Estimated by a model fitted to DFT

[ML-r2SCAN+rVV10] Ta₄N₅(001) (I4/m)/KAlF₄(001) (P4/mbm) interface (remark: this method failed a lab check: work of separation): work of separation = 0.4 J/m^2
[ML-r2SCAN+rVV10] NiSi(001) (Pnma)/Ta₂Ni(110) (I4/mcm) interface: work of separation = 5 J/m^2
[ML-r2SCAN+rVV10] Bi₄Se₃(0001) (R3̄m)/NiSi(111) (Pnma) interface: work of separation = 1.3 J/m^2
[ML-r2SCAN+rVV10] MgPSe₃(0001) (R3̄)/FeF₂(001) (P4₂/mnm) interface: work of separation = 0.4 J/m^2
[ML-r2SCAN+rVV10] MgBe₂N₂(0001) (P3̄m1)/Sr₂SnS₄(100) (Ama2) interface: work of separation = 0.4 J/m^2
[ML-r2SCAN+rVV10] RbErO₂(101̄4) (R3̄m)/La₂O₃(0001) (P3̄m1) interface: work of separation = 1 J/m^2
[ML-r2SCAN+rVV10] Ag(110) (Fm3̄m)/MnTe(0001) (P6₃/mmc) interface (remark: this method failed a lab check: work of separation): work of separation = 0.9 J/m^2
[ML-r2SCAN+rVV10] TiIr₃(100) (Pm3̄m)/Ga₂AsP(112) (P4̄m2) [zincblende (110)] interface (remark: this method failed a lab check: work of separation): work of separation = 3.4 J/m^2
[ML-r2SCAN+rVV10] Ru(0001) (P6₃/mmc)/V₃Sn(111) (Pm3̄n) interface: work of separation = 5 J/m^2
[ML-r2SCAN+rVV10] W₂C(010) (Pbcn)/Ti(0001) (P6₃/mmc) interface: work of separation = 5.6 J/m^2
[ML-r2SCAN+rVV10] Ti₂GaC(0001) (P6₃/mmc)/In(001) (I4/mmm) interface: work of separation = 3.1 J/m^2
[ML-r2SCAN+rVV10] I4/mmm TiAl3(001) on P6/mmm YGa2(10-11): work of separation = 2.6 J/m^2
[ML-r2SCAN+rVV10] Pd(111)/In₂O₃(011̄2) (corundum type) (remark: this method failed a lab check: a work of adhesion's change between two substrates): work of separation = 1.8 J/m^2
[ML-r2SCAN+rVV10] Li(110)/Co2Si-type Ni₂Si(101) (remark: this method has passed no lab check, and failed one on pairs that react): work of separation = 2.6 J/m^2
[ML-r2SCAN+rVV10] TbMg(100) (Pm3̄m)/YSi₂(101) (I4₁/amd) interface: work of separation = 2.6 J/m^2
[ML-r2SCAN+rVV10] Ag₃Sn(100) (Pmmn)/YSi₂(001) (I4₁/amd) interface: work of separation = 1.6 J/m^2
[ML-r2SCAN+rVV10] Ti(101̄0) (P6₃/mmc)/SiS₂(010) (Ibam) interface (remark: this method failed a lab check: work of separation): work of separation = 2.1 J/m^2
[ML-r2SCAN+rVV10] NiSb(0001) (P6₃/mmc)/SrTl(111) (Pm3̄m) interface: work of separation = 2.2 J/m^2
[ML-r2SCAN+rVV10] Au(100) (Fm3̄m)/LaZn₅(101̄0) (P6/mmm) interface: work of separation = 2.9 J/m^2
[ML-r2SCAN+rVV10] ZnS(101̄0) (P6₃mc)/Bi₂O₂S(110) (Pnnm) interface: work of separation = 0.6 J/m^2
[ML-r2SCAN+rVV10] Fm-3m Pd(111) on Im-3m K(110): work of separation = 1.5 J/m^2
[ML-r2SCAN+rVV10] YSi₂(101̄0) (P6/mmm)/MnAs(101̄0) (P6₃/mmc) interface: work of separation = 1.5 J/m^2
[ML-r2SCAN+rVV10] TaAs(101) (I4₁md)/TlBiTe₂(0001) (R3̄m) interface (remark: this method failed a lab check: work of separation): work of separation = 0.7 J/m^2
[ML-r2SCAN+rVV10] Ba(110) on MgGa2O4(001) (spinel structure) (remark: this method failed a lab check: a work of adhesion's change between two substrates): work of separation = 1.2 J/m^2